Output of a DFT surrogate for real and hypothetical materials:

lanthana [Ia-3] was studied in ML-r²SCAN, where its bulk elastic modulus equals 118 GPa. Within ML-r²SCAN, Mg4CuPd3 [I4/mmm] is found to have a bulk elastic modulus of 97 GPa.